Surrogate-model predictions for materials that may not exist

* TiNi₄As₃ (space group C2/m): ML-r2SCAN meta-GGA predicted bandgap energy 0.00 eV
* Mg4P6N12S (space group I-43m), Tb on Mg's site: ML-HSE06 hybrid DFT (remark: further charges may be stable; 4f levels left out) ε(0/+) − E_v 5.36 eV
* ZnSnP₂ (space group I4̄2d), Zn interstitial migration, ion charge: 2, path: the easiest: ML-HSE06 on a learned potential's paths diffusion barrier 0.58 eV
* ordered Ba₀.₂₅Ca₀.₇₅Se (space group P4/mmm): ML-r2SCAN+rVV10 shear elastic modulus 30.5 GPa
* AgHoSiO4 (space group Pnma): ML-r2SCAN meta-GGA effective mass of electrons 0.49 m₀
* Y5Au2Zr (space group I4/mcm): ML-r2SCAN meta-GGA unscreened plasma frequency 1.95 eV
* melt-quenched amorphous Se₅₁S₃₆Ge₁₃: ML-r2SCAN+rVV10 (remark: a learned potential made the glass) Young's modulus E 11.3 GPa
* K₂PbTeO₆ (space group R3): ML-r2SCAN meta-GGA effective mass of electrons 0.55 m₀
* Ca₆TaInSn₄S₁₈ (space group P4̄2₁m): ML-GW (G0W0 from r2SCAN) predicted bandgap energy 3.06 eV
* Y₄PdAg₃ (space group P4/mmm): ML-r2SCAN meta-GGA predicted bandgap energy 0.00 eV
* amorphous Co45Bi38La17 oxide: ML-r2SCAN+rVV10 (remark: a learned potential made the glass) volumetric mass density 7.23 g/cm^3
* melt-quenched amorphous Se₈₃Si₁₁Ge₆: ML-r2SCAN+D3 (remark: a learned potential made the glass) predicted bandgap without tail states 1.80 eV